Rough figures, taken from calculations and perturbed at random.

The metastable (5+/6+) thermodynamic transition level below the conduction band edge for the Cl-C pair (Cl_O–C_O) in monoclinic zirconia (P2_1/c) (remark: a level of C_O–Cl_O may be missing), according to approximate HSE06 hybrid DFT, is 2.99 eV.
If approximate HSE06 hybrid DFT is used for the Sc-Al pair (Sc_Hf–Al_Zr) in HfZrO4 (HZO) (Pc, ordered arrangement of the alloy atoms) (remark: the host may rearrange around Al_Zr–Sc_Hf(0); Al_Zr–Sc_Hf can rearrange into a lower defect), the resulting metastable (-/0) thermodynamic transition level below the conduction band edge is 3.66 eV.
Within the approximate HSE06 hybrid DFT approximation, the metastable (0/+) thermodynamic transition level below the conduction band edge for Sn on Ga's site next to a vacancy of Ga in beta-Ga2O3 (C2/m) (remark: Sn_Ga–v_Ga can rearrange into a lower defect) takes the value about 2.93 eV.
Note that the approximate HSE06 hybrid DFT metastable (5+/6+) thermodynamic transition level below the conduction band edge for the C-Be pair (C_N–Be_Al) in AlN (aluminum nitride) (remark: Be_Al–C_N(+6) can rearrange into a lower defect; Be_Al–C_N(+6) may not be converged) is about 5.26 eV.
For the C-C pair (C_O–C_O) in o-hafnium oxide (Pca2_1) (remark: a level of C_O–C_O may be missing), the metastable (4-/3-) thermodynamic transition level below the conduction band edge expected from approximate HSE06 hybrid DFT is about 1.81 eV.
With the approximate HSE06 hybrid DFT functional, the metastable (-/0) thermodynamic transition level below the conduction band edge for the O-Al pair (O_N–Al_Si) in β-silicon nitride works out to 0.37 eV.
Modelling B on Be's site next to Li on Be's site in wurtzite BeO (P63mc) with approximate HSE06 hybrid DFT, one finds that the metastable (3-/2-) thermodynamic transition level below the conduction band edge is 0.07 eV.
At the approximate HSE06 hybrid DFT level, the metastable (0/+) thermodynamic transition level below the conduction band edge for Sr on Hf's site next to Ta on Hf's site in HfO2 (Pca21) (remark: the host may rearrange around Sr_Hf–Ta_Hf(+1)) is about 4.58 eV.
The table lists the approximate HSE06 hybrid DFT metastable (4+/5+) thermodynamic transition level below the conduction band edge for C on O's site next to C on O's site in monoclinic ZrO2 (P21/c) (remark: a level of C_O–C_O may be missing) as 4.00 eV.
